Approximate values: calculated results with some random noise added.

If approximate HSE06 is used for As- or P-site Se at the In$_{0.5}$Ga$_{0.5}$As-on-InP(001) interface (incorporated dose: 1.43x10^14 at/cm2), the resulting E(solute at interface) − E(solute in bulk InP) is about -0.08 eV.
Approximate HSE06 predicts the E(solute at interface) − E(solute in bulk Si$_{0.5}$Ge$_{0.5}$) for Al_Ge or Al_Si at the Si$_{0.5}$Ge$_{0.5}$/Si(110) interface (incorporated dose: 1.19x10^14 at/cm2) (remark: the alloy is an ordered stand-in) to be about 0.0 eV.
Note on the GaAs/Ge(001) heterojunction with Be replacing an interfacial Ge atom (incorporated dose: 0.78x10^14 at/cm2): energy change on moving the impurity from bulk germanium to the interface with approximate r2SCAN is about -0.61 eV.
For Se in place of Ge or Si at the interface of Si0.75Ge0.25 on Si(110) (1.19×10¹⁴ per cm²) (remark: the alloy is an ordered stand-in), approximate HSE06 gives the energy change on moving the impurity from bulk silicon to the interface as about -0.1 eV.
Using approximate r2SCAN, we find that the energy change on moving the impurity from bulk silicon to the interface for Cu_i at the Ge/Si(001) heterointerface (incorporated dose: 1.69x10^14 at/cm2) (remark: another sort of site lies lower) is 0.04 eV.
This section concerns F as an interstitial at the interface of In0.5Al0.5As on InP(001) (1.43×10¹⁴ per cm²), whose E(solute at interface) − E(solute in bulk In$_{0.5}$Al$_{0.5}$As) in approximate HSE06 is about -0.02 eV.
The approximate r2SCAN functional places the energy change on moving the impurity from bulk silicon to the interface for Te_Ge or Te_Si at the Si$_{0.5}$Ge$_{0.5}$/Si(110) interface (incorporated dose: 0.6x10^14 at/cm2) (remark: the alloy is an ordered stand-in) at 0.0 eV.
The table lists the approximate HSE06 energy change on moving the impurity from bulk silicon to the interface for S_Ge or S_Si at the Si$_{0.5}$Ge$_{0.5}$/Si(111) interface (incorporated dose: 1.95x10^14 at/cm2) (remark: the alloy is an ordered stand-in) as -0.10 eV.
For the E(solute at interface) − E(solute in bulk GaAs) for Al- or Ga-site In at the Al$_{0.25}$Ga$_{0.75}$As-on-GaAs(001) interface (incorporated dose: 1.56x10^14 at/cm2), the approximate r2SCAN value is about -0.1 eV.
